Calculated results with some random noise added

At the approximate hybrid DFT (HSE06) level, In on Hf's site next to interstitial Li in monoclinic HfO2 in P21/c shows a binding energy (positive if they attract) (between neutral defects) of 5.74 eV. According to approximate hybrid DFT (HSE06), Cl on C's site next to P on Si's site in 4H-SiC in P63mc (remark: Cl_C–P_Si(+4) may not be converged) has a transition level above valence band (+4/+3) of 0.18 eV.